These calculated values have been blurred a little, so none is exact

With approximate HSE06, we obtain for carbon in place of one oxygen atom next to silicon substituting for zirconium in monoclinic ZrO2 a stabilization energy of the pair in C_O(+2) + Si_Zr(0) → C_O–Si_Zr(+2) of 3.19 eV.
With approximate HSE06, we obtain for a nearest-neighbor pair of a carbon vacancy and silicon in place of one carbon atom in 4H-SiC (remark: Si_C–v_C(-2) can rearrange into a lower defect; Si_C–v_C can rearrange into a lower defect) an energy released by the reaction Si_C(0) + v_C(-2) → Si_C–v_C(-2) of 0.88 eV.
Calculations on As on Ge's site next to Si on Ge's site in diamond-cubic Ge (Fd-3m) with approximate HSE06 yield a binding energy for all-neutral constituents of 0.09 eV.
Calculations on the C_N-O_N pair in zinc-blende BN with approximate HSE06 yield a charge-conserving binding energy for C_N(0) + O_N(+1) → C_N–O_N(+1) of 0.03 eV.
Calculations on Mg at a site normally held by Si immediately neighbouring a single Mg atom replacing Si in α-quartz SiO2 with approximate HSE06 (remark: Mg_Si–Mg_Si(-3) may not be converged; Mg_Si–Mg_Si can rearrange into a lower defect) yield a complex binding energy, Mg_Si(-2) + Mg_Si(-1) → Mg_Si–Mg_Si(-3) of -0.62 eV.
With approximate HSE06, we obtain for F at a site normally held by O directly beside the Y_Al substitutional defect in alpha-Al2O3 (remark: some electrons of F_O–Y_Al(-2) may be the host's own) a binding energy (positive if they attract) (F_O(-1) + Y_Al(0) + e⁻ → F_O–Y_Al(-2)) of 2.08 eV.
Calculations on the Ga_In-Mo_In pair in bixbyite In2O3 with approximate HSE06 yield a charge-neutral pair binding energy of -0.12 eV.
With approximate HSE06, we obtain for a vacancy on the Ga sublattice directly beside substitutional C on the Ga site in wurtzite GaN a pair binding energy (C_Ga(+1) + v_Ga(-2) → C_Ga–v_Ga(-1)) of 2.08 eV.
Calculations on strontium on the hafnium site beside lanthanum in place of one hafnium atom in monoclinic HfO2 with approximate HSE06 yield a pair binding energy for a Fermi level at the conduction band's bottom of -0.24 eV.
Calculations on the 1NN complex of Mg on the Zn sublattice with the H interstitial in InGaZnO4 (P2/m) (an ordered alloy) with approximate HSE06 yield a charge-neutral pair binding energy of 0.19 eV.
Calculations on the B_Mg-Li_Mg complex in MgO (Fm-3m) with approximate HSE06 yield a binding energy for all-neutral constituents of 6.46 eV.
Calculations on the nearest-neighbour pair of substitutional Mg on the Ga site and S occupying one As site in zinc-blende GaAs with approximate HSE06 yield a binding energy (positive if they attract) (between neutral defects) of 2.03 eV.
With approximate HSE06, we obtain for S at a site normally held by O in the first coordination shell of S at a site normally held by O in beta-Ga2O3 a binding energy in the neutral charge state of 0.27 eV.
Calculations on the H_i-H_i pair in hafnon, HfSiO4 with approximate HSE06 yield a fixed-charge binding energy for H_i(-1) + H_i(+1) → H_i–H_i(0) of 1.34 eV.
With approximate HSE06, we obtain for Mg on In's site next to Se on P's site in zinc-blende InP (F-43m) a binding energy (positive if they attract) (Mg_In(-1) + Se_P(+1) → Mg_In–Se_P(0)) of 0.66 eV.
With approximate HSE06, we obtain for a complex of a single H interstitial and an interstitial N atom at nearest-neighbour separation in wurtzite AlN a pair binding energy at total charge +2 of -0.01 eV.
With approximate HSE06, we obtain for Au substituting for Si next to F at an interstitial site in diamond cubic Si (Fd-3m) a binding energy, neutral complex from neutral partners of 1.34 eV.
Calculations on the Mg_C-N_C pair in diamond with approximate HSE06 yield a binding energy (positive if they attract) (Mg_C(0) + N_C(+1) → Mg_C–N_C(+1)) of 3.03 eV.
With approximate HSE06, we obtain for a vacancy on the O site beside Sc at a Ti site in tetragonal SrTiO3 (remark: sensitive to the host's soft mode; the perfect host can distort, which the reference lacks) a E_B (neutral) of 2.32 eV.
Calculations on the nearest-neighbour pair of Sc on the Hf sublattice and the Sc-on-Hf substitution in HfZrO4 (Pc) (an ordered alloy) with approximate HSE06 yield a binding energy (positive if they attract) (Sc_Hf(-1) + Sc_Hf(-1) → Sc_Hf–Sc_Hf(-2)) of 0.02 eV.